Estimated by a model fitted to DFT

formula  theory  remark  result
film of Ti₃AlC(100) on GaGeTe(0001)  ML-predicted r2SCAN+rVV10  this method failed a lab check: work of separation  separation work 1 J/m²
film of Ni₂Ge(100) on LuNbO₄(010)  ML-predicted r2SCAN+rVV10  this method failed a lab check: work of separation  separation work 1 J/m²
film of Ir₃Si(001) on CaTiO₃(010)  ML-predicted r2SCAN+rVV10  this method failed a lab check: work of separation  separation work 2.5 J/m²
film of Ta₃AlC₂(0001) on Cr₃C₂(101)  ML-predicted r2SCAN+rVV10  -  separation work 5.1 J/m²
film of TaB₂(0001) on ZrSe₂(0001)  ML-predicted r2SCAN+rVV10  this method failed a lab check: work of separation  separation work 1.7 J/m²
film of KLaS₂(0001) on Sr₂GeSe₄(100)  ML-predicted r2SCAN+rVV10  -  separation work 0.7 J/m²
film of LaCd(111) on rhombohedral MoS₂(0001)  ML-predicted r2SCAN+rVV10  this method failed a lab check: work of separation  separation work 1.3 J/m²
film of Cr₃C(010) on Ca₄As₂O(101)  ML-predicted r2SCAN+rVV10  this method failed a lab check: work of separation  separation work 2.3 J/m²
Fm-3m Pb(111) on Pmc21 InGaN2(100) [wurtzite (11-20)]  ML-predicted r2SCAN+rVV10  this method failed a lab check: work of separation  separation work 1.4 J/m²
Pnma Ni2Si(001) on I-4 Ti3Ge(110)  ML-predicted r2SCAN+rVV10  -  separation work 3.9 J/m²
Y(0001) on TiAl-ended Ti3AlN(111) (antiperovskite structure)  ML-predicted r2SCAN+rVV10  this method has passed no lab check, and failed one on pairs that react  ideal work of separation (W_sep) 2.9 J/m²
film of TiAl₃(112) on Hf₃Si₂(110)  ML-predicted r2SCAN+rVV10  -  separation work 3.5 J/m²
film of hexagonal Co(0001) on RbSmS₂(0001)  ML-predicted r2SCAN+rVV10  this method failed a lab check: work of separation  separation work 0.4 J/m²
P43212 SiO2(100) on R-3m RbLaS2(0001)  ML-predicted r2SCAN+rVV10  -  separation work 0.5 J/m²
P-3m1 Ni2In3(0001) on R-3 SbI3(0001)  ML-predicted r2SCAN+rVV10  this method failed a lab check: work of separation  separation work 0.4 J/m²
film of TiB(001) on AgIn₅Se₈(001)  ML-predicted r2SCAN+rVV10  this method failed a lab check: work of separation  separation work 2.5 J/m²